Compound, Method, Remark, Predicted gap with tail states [eV]
a-Ta₀.₅₆Ti₀.₄₄O₂.₀₁₇N₀.₁₇₅, ML-DFT (r2SCAN), a learned potential made the glass, 2.74